Predictions of a model fitted to DFT for known or invented materials.

Crystal & Method & Interface energy [J/m²] \\
\hline
Au3In/AlGaN2(000-1) & ML-r2SCAN & 1.50 \\
Hf2Pd/ZnS(001) & ML-r2SCAN & -0.11 \\
WRh3/InP(100) & ML-r2SCAN & 0.16 \\
La5Si3/GaN(10-10) & ML-r2SCAN & 0.08 \\
Fe3Si/Si(100), with segregated O & ML-r2SCAN & 1.36 \\
V2Ga5 on Ga2AsP(110) & ML-r2SCAN & 1.10 \\
ZrB12/β-Ga2O3(100) & ML-r2SCAN & 0.00 \\
Ca5Ge3 on O-terminated diamond(110) & ML-r2SCAN & -1.95 \\
Mo2C on Ge(110) & ML-r2SCAN & 1.55 \\
Zr5Si3/AlGaN2(10-10) & ML-r2SCAN & 0.75 \\
VSi2/InP(110) & ML-r2SCAN & 1.62 \\
Pt3Ga on AlGaN2(10-10) & ML-r2SCAN & 1.42 \\
SrSi/InGaP2(001) & ML-r2SCAN & -0.64 \\
Zr2Pd/BeTe(001) & ML-r2SCAN & 0.24 \\
HfPd3/Ga2AsSb(110) & ML-r2SCAN & 0.90 \\
Ag3Sn/InGaAs2(110) & ML-r2SCAN & 0.59 \\
Ho on CdSe(10-10) & ML-r2SCAN & -3.07 \\
Ni3Sn4/β-Ga2O3(-201) & ML-r2SCAN & 1.22 \\
HfGa3 on InAlAs2(001) & ML-r2SCAN & 0.75 \\
NiSb2 on InGaAs2(110) & ML-r2SCAN & 0.74 \\
PdTe/6H-SiC(0001) & ML-r2SCAN & 1.18 \\
EuSi2/CdZnTe2(110) & ML-r2SCAN & -0.28 \\
V3Ge/AlGaN2(0001) & ML-r2SCAN & 0.93 \\
HfSn/CdS(000-1) & ML-r2SCAN & -0.57 \\